Estimated by a model fitted to DFT

Q: What does surrogate HSE06 give for a nearest-neighbor pair of a Cr_i interstitial and a Co atom at an interstitial site in monoclinic ZrO2 [P21/c]?
A: The neutral binding energy is 0.52 eV.

Task: estimate the surrogate HSE06 result for Ba on Al's site next to Te on As's site in cubic AlAs.
Answer: binding energy of the +1 complex 0.29 eV

Task: estimate the ML-estimated HSE06 result for Se at a site normally held by S paired with the Si_Mo substitutional defect at nearest-neighbour distance in molybdenite (MoS2) [P63/mmc].
Answer: association energy for Se_S(0) + Si_Mo(0) → Se_S–Si_Mo(0) -0.02 eV

Task: estimate the ML-estimated HSE06 result for the first-neighbour pair formed by a single Ga atom replacing P and substitutional Hf on the In site in zinc-blende InP.
Answer: fixed-charge binding energy for Ga_P(0) + Hf_In(+1) → Ga_P–Hf_In(+1) 0.29 eV

Q: What does surrogate HSE06 give for W at a site normally held by Ga paired with a single Ga vacancy at nearest-neighbour distance in β-Ga2O3 [C2/m]?
A: The binding energy (positive if they attract) (between neutral defects) is 5.87 eV.

Task: estimate the estimated HSE06 result for the W_La-Co_i pair in hexagonal La2O3.
Answer: association energy for W_La(-1) + Co_i(0) → W_La–Co_i(-1) 1.21 eV

Task: estimate the ML-HSE06 result for the first-neighbour pair formed by a vacancy on the Ga sublattice and an interstitial Li atom in wurtzite GaN [P63mc].
Answer: binding energy of the neutral pair 3.62 eV

Task: estimate the ML-HSE06 result for the Si_O-Sn_Ti pair in antiferrodistortive SrTiO3.
Answer: binding energy associated with Si_O(-2) + Sn_Ti(0) → Si_O–Sn_Ti(-2) 0.13 eV

Task: estimate the ML-predicted HSE06 result for C on As's site next to Fe on Ga's site in zinc-blende GaAs.
Answer: association energy for C_As(-1) + Fe_Ga(-1) → C_As–Fe_Ga(-2) -0.43 eV

Q: What does estimated HSE06 give for Ag at an Al site next to Y in place of one Al atom in w-AlN?
A: The complex binding energy, Ag_Al(-2) + Y_Al(0) → Ag_Al–Y_Al(-2) is 0.12 eV.

Q: What does estimated HSE06 give for the nearest-neighbour pair of the Cr_i defect and the V_N defect in sinoite (Si2N2O)?
A: The defect-pair binding energy for v_N(-1) + Cr_i(-1) → v_N–Cr_i(-2) is 2.35 eV.

Q: What does surrogate HSE06 give for the C_Al-Mn_Al pair in α-Al2O3 [R-3c]?
A: The binding energy with pair and constituents neutral is 2.52 eV.